Within ML-r2SCAN, amorphous Ge33Si18Te23Se26 (remark: a learned potential made the glass) is found to have a static k value of 15.8.
Within ML-r2SCAN, amorphous Ge11Si31Se58 (remark: a learned potential made the glass) is found to have a static k value of 8.3.
amorphous Ge35As48Te17 was studied in ML-r2SCAN (remark: a learned potential made the glass), where its static k value equals 22.6.
Within ML-r2SCAN, amorphous Al57Ti39Hf4 oxide (remark: a learned potential made the glass) is found to have a static k value of 15.6.
Within ML-r2SCAN, amorphous Ta44Al40Nb16 oxide (remark: a learned potential made the glass) is found to have a static k value of 13.8.
Within ML-r2SCAN, amorphous In5Ge43Te16S36 (remark: a learned potential made the glass) is found to have a static k value of 22.3.
amorphous 86HfO2·8MgO·6SiO2 was studied in ML-r2SCAN (remark: a learned potential made the glass), where its static k value equals 17.7.
Within ML-r2SCAN, amorphous 66.7Al2O3·18.3ZrO2·15SrO (remark: a learned potential made the glass) is found to have a static k value of 10.3.